Values estimated by a neural network for materials that may not exist:

formula; space group; case; functional; remark; result
amorphous Ge39Si12Te13Se36 (at.%); -; -; an ML model of a learned potential; -; mass density ρ_m 4.42 g/cm^3
Ca3Cd2Cu2As4; P-3m1; at 300 K; ML-r2SCAN; -; monoisotopic lattice thermal conductivity 2.72 W/m·K
Zr5Pb3/Si(100) metal-semiconductor junction; -; -; ML-r2SCAN with HSE06 band edges; this method failed a lab check; electron barrier height 0.28 eV
Cs3Mg2Cl7; I4/mmm, #139; -; ML-r2SCAN and HSE06; -; static k value 6.6
CaLuO(BO3); Pnma, #62; -; ML-r2SCAN; -; high-frequency dielectric constant ε_∞ (r2SCAN) 3.18
amorphous SiO2–MgO–ZrO2 (53 mol% SiO2, 43 mol% MgO, 4 mol% ZrO2); -; -; ML-r2SCAN+rVV10; a learned potential made the glass; tensile modulus 93 GPa
NiScAlS4; Pnma, #62; -; ML-r2SCAN; -; modulus of rigidity (G) 40.8 GPa
BaNi3; R-3m, #166; (10-11) facet; ML-r2SCAN; -; WF 2.41 eV
RhSiTe3; R-3, #148; -; ML-r2SCAN+rVV10; -; electron effective mass 0.39 m_e
BiP3O9; P21/c, #14; -; ML-r2SCAN; -; electron effective mass 1.93 m_e
Ti2BiSe2 bilayer; -; -; ML-r2SCAN+rVV10; this method failed a lab check; interlayer separation energy 0.385 J/m²
kesterite-type Cu2MgSnSe4; -; Sb_Se, growth conditions most conducive to defect formation; ML-r2SCAN with HSE06 band edges; further charges may be stable; defect formation enthalpy with the Fermi energy at midgap 1.54 eV
MgSe2; Pa-3, #205; F_Se; ML-HSE06; further charges may be stable; donor level (+/0) above E_v 0.27 eV
ScCrCoPd19; P4/mmm, #123; (110) facet; ML-r2SCAN; -; WF 4.79 eV
SiGe; P3m1; Ge and Si on each other's sites, charge: 0; ML-r2SCAN; -; energy cost of swapping two nearby atoms -0.05 eV
BaLaRe2N6; P4/mmm, #123; (110) facet; ML-PBEsol; -; surface energy σ 0.86 J/m²